Neural-network predictions (not calculations):

Formula & Space group & Theory & Result \\
\hline
Dy6WO12 & R-3 & ML-DFT-r2SCAN & average linear thermal expansion coefficient at 300 K 7.8 10⁻⁶/K \\
SbSc$_3$Si & P4/nmm & ML-DFT-r2SCAN & average linear thermal expansion coefficient at 300 K 11.3 10⁻⁶/K \\
Mg4ZnCdSb4 & P2/c & ML-DFT-r2SCAN & average linear thermal expansion coefficient at 300 K 17.7 10⁻⁶/K \\
BeSb$_3$Zr$_5$ & P6$_3$/mcm & ML-DFT-r2SCAN & average linear thermal expansion coefficient at 300 K 8.9 10⁻⁶/K \\
Pt$_2$Rh & Immm & ML-r²SCAN, quasi-harmonic to first order & α$_V$/3 at 300 K (r2SCAN) 9.3 10⁻⁶/K \\
AgAsLi$_2$ & Pnma & ML-r²SCAN, quasi-harmonic to first order & α$_V$/3 at 300 K (r2SCAN) 27.3 10⁻⁶/K \\
Hf2InC & P63/mmc & ML-r²SCAN+rVV10, quasi-harmonic to first order & α$_V$/3 at 300 K (r2SCAN) 6.9 10⁻⁶/K \\
BGaO$_4$Zn & R3 & ML-r²SCAN, quasi-harmonic to first order & α$_V$/3 at 300 K (r2SCAN) 1.9 10⁻⁶/K \\
Ca6V2P3N3 & Cmce & ML-r²SCAN, quasi-harmonic to first order & α$_V$/3 at 300 K (r2SCAN) 10.8 10⁻⁶/K \\
B$_5$CoO$_{10}$Y & P2$_1$/c & ML-r²SCAN, quasi-harmonic to first order & α$_V$/3 at 300 K (r2SCAN) 5.8 10⁻⁶/K \\
AcCa$_3$Hf$_3$O$_{13}$Ta & Cmcm & ML-r²SCAN, quasi-harmonic to first order & α$_V$/3 at 300 K (r2SCAN) 8.0 10⁻⁶/K \\
AsLa$_2$PPd$_2$ & P$\bar{6}$m2 & ML-r²SCAN, quasi-harmonic to first order & α$_V$/3 at 300 K (r2SCAN) 11.3 10⁻⁶/K \\
Al$_7$N$_8$Sc & Cm & ML-DFT-r2SCAN & average linear thermal expansion coefficient at 300 K 3.1 10⁻⁶/K \\
C$_2$Cr$_3$Os$_7$ & P$\bar{6}$m2 & ML-DFT-r2SCAN & average linear thermal expansion coefficient at 300 K 5.6 10⁻⁶/K \\
Au$_2$Y & P6/mmm & ML-DFT-r2SCAN & average linear thermal expansion coefficient at 300 K 14.3 10⁻⁶/K \\
FeNiP & Pnma & ML-r²SCAN, quasi-harmonic to first order & α$_V$/3 at 300 K (r2SCAN) 13.3 10⁻⁶/K \\
BiRh$_2$Sn & Pmc2$_1$ & ML-DFT-r2SCAN & average linear thermal expansion coefficient at 300 K 10.4 10⁻⁶/K \\
AgB$_3$Zr$_2$ & R$\bar{3}$m & ML-r²SCAN, quasi-harmonic to first order & α$_V$/3 at 300 K (r2SCAN) 8.0 10⁻⁶/K \\
AlCu$_5$O$_3$S & P$\bar{1}$ & ML-DFT-r2SCAN & average linear thermal expansion coefficient at 300 K 11.5 10⁻⁶/K \\
Na$_7$Sn$_5$ & Cm & ML-r²SCAN+rVV10, quasi-harmonic to first order & α$_V$/3 at 300 K (r2SCAN) 29.3 10⁻⁶/K \\
O$_9$Ti$_2$Zr$_7$ & P$\bar{6}$2m & ML-r²SCAN, quasi-harmonic to first order & α$_V$/3 at 300 K (r2SCAN) 7.1 10⁻⁶/K \\
BaGe$_2$O$_5$ & Cmce & ML-r²SCAN, quasi-harmonic to first order & α$_V$/3 at 300 K (r2SCAN) 10.4 10⁻⁶/K \\
BLaNi & P$\bar{1}$ & ML-DFT-r2SCAN & average linear thermal expansion coefficient at 300 K 8.7 10⁻⁶/K \\
YPdC & P42/mmc & ML-r²SCAN, quasi-harmonic to first order & α$_V$/3 at 300 K (r2SCAN) 7.5 10⁻⁶/K \\
Co$_2$GeMoSi$_2$V & P4mm & ML-DFT-r2SCAN & average linear thermal expansion coefficient at 300 K 8.7 10⁻⁶/K \\
TiNb3B8 & P6/mmm & ML-r²SCAN, quasi-harmonic to first order & α$_V$/3 at 300 K (r2SCAN) 5.9 10⁻⁶/K \\
ClF$_2$NaPb & Cmcm & ML-r²SCAN, quasi-harmonic to first order & α$_V$/3 at 300 K (r2SCAN) 29.5 10⁻⁶/K \\
BBe$_2$BrO$_3$ & R$\bar{3}$c & ML-DFT-r2SCAN & average linear thermal expansion coefficient at 300 K 6.2 10⁻⁶/K \\
Ca3Cu4NiO8 & C2/c & ML-r²SCAN, quasi-harmonic to first order & α$_V$/3 at 300 K (r2SCAN) 12.1 10⁻⁶/K \\
CoFe$_3$La$_2$ & P4$_3$32 & ML-r²SCAN, quasi-harmonic to first order & α$_V$/3 at 300 K (r2SCAN) 13.2 10⁻⁶/K \\
As$_4$Pd & P2$_1$/c & ML-DFT-r2SCAN & average linear thermal expansion coefficient at 300 K 10.8 10⁻⁶/K \\
Pr2Sc3Ga3 & P63/mcm & ML-DFT-r2SCAN & average linear thermal expansion coefficient at 300 K 12.0 10⁻⁶/K \\